Task: estimate the ML-r2SCAN result for bismuth boron oxide glass (Bi0.71B0.29O1.5) (remark: a learned potential made the glass).
Answer: static dielectric constant 22

Q: What does ML-r2SCAN give for silicon strontium potassium aluminum oxide glass (Sr/(Si+Sr+K+Al) = 0.32, K/(Si+Sr+K+Al) = 0.14, Al/(Si+Sr+K+Al) = 0.06) (remark: a learned potential made the glass)?
A: The static dielectric constant is 8.

Task: estimate the ML-r2SCAN result for amorphous Zr61Ti30Ba9 oxide (remark: a learned potential made the glass).
Answer: static dielectric constant 23

Q: What does ML-r2SCAN give for amorphous B50Pb33P17 oxide (remark: a learned potential made the glass)?
A: The static dielectric constant is 10.

Task: estimate the ML-r2SCAN result for amorphous Co65Ga35 oxynitride with 25% N (remark: a learned potential made the glass).
Answer: static dielectric constant 14

Q: What does ML-r2SCAN give for amorphous Ge54Si28Te18 oxide (remark: a learned potential made the glass)?
A: The static dielectric constant is 6.7.

Task: estimate the ML-r2SCAN result for AsSe glass (atomic ratio As:Se = 25:75) (remark: a learned potential made the glass).
Answer: static dielectric constant 10

Task: estimate the ML-r2SCAN result for SiCaBON glass (25.6 at.% Si, 8.4 at.% Ca, 4.2 at.% B, 53.8 at.% O and 8 at.% N) (remark: a learned potential made the glass).
Answer: static dielectric constant 6.5

Task: estimate the ML-r2SCAN result for amorphous Al16Si60Se24 (remark: a learned potential made the glass).
Answer: static dielectric constant 12

Task: estimate the ML-r2SCAN result for Ge–Te–Se glass (27 at.% Ge, 50 at.% Te and 23 at.% Se) (remark: a learned potential made the glass).
Answer: static dielectric constant 18

Q: What does ML-r2SCAN give for lanthanum tellurium germanium oxide glass (Te/(La+Te+Ge) = 0.3, Ge/(La+Te+Ge) = 0.03) (remark: a learned potential made the glass)?
A: The static dielectric constant is 20.

Task: estimate the ML-r2SCAN result for amorphous Ge68Si23Hf9 oxide (remark: a learned potential made the glass).
Answer: static dielectric constant 5.9

Q: What does ML-r2SCAN give for Ge–C–Te–Se glass (21 at.% Ge, 14 at.% C, 55 at.% Te and 10 at.% Se) (remark: a learned potential made the glass)?
A: The static dielectric constant is 20.

Q: What does ML-r2SCAN give for amorphous Sb69Se31 (remark: a learned potential made the glass)?
A: The static dielectric constant is 42.

Q: What does ML-r2SCAN give for amorphous Si88Sr12 oxynitride with 39% N (remark: a learned potential made the glass)?
A: The static dielectric constant is 7.0.

Task: estimate the ML-r2SCAN result for amorphous Al57La28Ti9Si6 oxide (remark: a learned potential made the glass).
Answer: static dielectric constant 14

Q: What does ML-r2SCAN give for indium zinc zirconium hafnium oxide glass (Zn/(In+Zn+Zr+Hf) = 0.33, Zr/(In+Zn+Zr+Hf) = 0.25, Hf/(In+Zn+Zr+Hf) = 0.09) (remark: a learned potential made the glass)?
A: The static dielectric constant is 18.

Task: estimate the ML-r2SCAN result for germanium titanium niobium oxide glass (Ti/(Ge+Ti+Nb) = 0.19, Nb/(Ge+Ti+Nb) = 0.12) (remark: a learned potential made the glass).
Answer: static dielectric constant 8

Q: What does ML-r2SCAN give for amorphous Si68Ta32 oxide (remark: a learned potential made the glass)?
A: The static dielectric constant is 6.7.

Task: estimate the ML-r2SCAN result for zinc germanium tungsten oxide glass (Ge/(Zn+Ge+W) = 0.23, W/(Zn+Ge+W) = 0.09) (remark: a learned potential made the glass).
Answer: static dielectric constant 12

Task: estimate the ML-r2SCAN result for aluminum hafnium tantalum oxide glass (Hf/(Al+Hf+Ta) = 0.26, Ta/(Al+Hf+Ta) = 0.25) (remark: a learned potential made the glass).
Answer: static dielectric constant 14

Task: estimate the ML-r2SCAN result for zirconium hafnium niobium aluminum oxide glass (Hf/(Zr+Hf+Nb+Al) = 0.23, Nb/(Zr+Hf+Nb+Al) = 0.2, Al/(Zr+Hf+Nb+Al) = 0.16) (remark: a learned potential made the glass).
Answer: static dielectric constant 20

Task: estimate the ML-r2SCAN result for amorphous La98Y2 oxynitride with 66% N (remark: a learned potential made the glass).
Answer: static dielectric constant 28

Task: estimate the ML-r2SCAN result for niobium boron gallium germanium oxide glass (B/(Nb+B+Ga+Ge) = 0.23, Ga/(Nb+B+Ga+Ge) = 0.17, Ge/(Nb+B+Ga+Ge) = 0.05) (remark: a learned potential made the glass).
Answer: static dielectric constant 14

Task: estimate the ML-r2SCAN result for boron tantalum oxide glass (Ta/(B+Ta) = 0.5) (remark: a learned potential made the glass).
Answer: static dielectric constant 11

Task: estimate the ML-r2SCAN result for As–Sb–Se–S glass (6 at.% As, 42 at.% Sb, 17 at.% Se and 35 at.% S) (remark: a learned potential made the glass).
Answer: static dielectric constant 24

Task: estimate the ML-r2SCAN result for ZrHfBaON glass (27.4 at.% Zr, 5.4 at.% Hf, 3.2 at.% Ba, 54.4 at.% O and 9.6 at.% N) (remark: a learned potential made the glass).
Answer: static dielectric constant 23

Task: estimate the ML-r2SCAN result for Zr–N–H glass (72 at.% Zr, 7 at.% N and 21 at.% H, mass density 2.330 g cm⁻³) (remark: a learned potential made the glass).
Answer: static dielectric constant 17

Task: estimate the ML-r2SCAN result for amorphous Zr48W41Te11 oxide (remark: a learned potential made the glass).
Answer: static dielectric constant 15

Q: What does ML-r2SCAN give for amorphous Ge51Ga9Te40 (remark: a learned potential made the glass)?
A: The static dielectric constant is 25.

Q: What does ML-r2SCAN give for aluminum magnesium silicon oxide glass (Mg/(Al+Mg+Si) = 0.24, Si/(Al+Mg+Si) = 0.18) (remark: a learned potential made the glass)?
A: The static dielectric constant is 8.

Q: What does ML-r2SCAN give for Ba–Se–S glass (25 at.% Ba, 69 at.% Se and 6 at.% S) (remark: a learned potential made the glass)?
A: The static dielectric constant is 14.